Surrogate-model predictions

According to estimated r2SCAN+rVV10, a cubic VH2(111)/trigonal ZrTe2(0001) junction has a work per unit area to separate the interface into two free surfaces of 0.55 J/m^2.
According to estimated r2SCAN+rVV10, an orthorhombic PdF4(100)/cubic Si(100) junction has a work per unit area to separate the interface into two free surfaces of 4.76 J/m^2.